Learned estimates of DFT results for possibly hypothetical materials (not calculations).

When trigonal VMo2IrP4 (space group #164) is calculated with ML-DFT-r2SCAN, the ħω_p is 3.17 eV.